These calculated values have been blurred a little, so none is exact.

With approximate r²SCAN, the peak energy of the highest guest-atom jump for the Zn–vacancy pair moving on the Ni sublattice in Ni is 0.79 eV.
Approximate r²SCAN predicts the peak energy of the highest guest-atom jump for Mo migration by the vacancy mechanism in Ti (P63/mmc, hcp, on Ti's site, paired with a vacancy of Ti) to be 0.39 eV.
The approximate HSE data give the peak energy of the highest guest-atom jump for the O–vacancy pair moving on the Si sublattice in 3C-SiC (F-43m, #216, q=0, unpaired electrons: 2) (remark: The search reached its limit of time before it had tried every likely hop, so a lower path is likelier than usual; In r2SCAN the search met a form with two or more host atoms on other elements' sites, 4.7 eV under the path's top; The r2SCAN search in 128 sites also met a path whose top is at only about 6.1 eV; If the spin changes on the way, to 0 unpaired electrons, the barrier in r2SCAN could be as low as 4.90 eV, or lower if opposite spins part; If the spin changes on the way, to 0 unpaired electrons, the barrier in HSE06 could be as low as 5.23 eV, or lower if opposite spins part; In r2SCAN, in the smaller cell, this record's own spin lies at only 5.03 eV at the highest saddle of the path with 0 unpaired electrons) as 7.29 eV.
Question: For the P–vacancy pair moving on the N sublattice in hexagonal BN (P63/mmc, #194, q=+1), what is the peak energy of the highest guest-atom jump in approximate HSE? Answer: 5.19 eV.
What does approximate r²SCAN give for the peak energy of the highest guest-atom jump of the Ca–vacancy pair moving on the Y sublattice in rhombohedral YOF (R-3m, #166, q=-4) (remark: The guest and the vacancy have formal charges of one sign, so they may repel, and be kept together only by the definition)? 3.22 eV.
If approximate r²SCAN is used for Re migration by the vacancy mechanism in TaN (P-6m2, WC-type, on Ta's site, paired with a vacancy of Ta), the resulting peak energy of the highest guest-atom jump is 3.83 eV.
The short answer is that the approximate r²SCAN peak energy of the highest guest-atom jump for the Sn–vacancy pair moving on the Al sublattice in AlN (q=-2) is 1.37 eV.
For the peak energy of the highest guest-atom jump of the F–vacancy pair moving on the O sublattice in rutile TiO2 (P42/mnm, #136, q=+3) (remark: The guest and the vacancy have formal charges of one sign, so they may repel, and be kept together only by the definition), approximate r²SCAN yields 0.66 eV.
If you need the peak energy of the highest guest-atom jump for the Cu–vacancy pair moving on the Zn sublattice in zinc blende ZnS (F-43m, #216, q=-3) (remark: The guest and the vacancy have formal charges of one sign, so they may repel, and be kept together only by the definition), approximate r²SCAN gives about 1.26 eV.
Evaluating the peak energy of the highest guest-atom jump for W migration by the vacancy mechanism in TaC (Fm-3m, rock-salt, on Ta's site, paired with a vacancy of Ta) with approximate r²SCAN gives 4.6 eV.
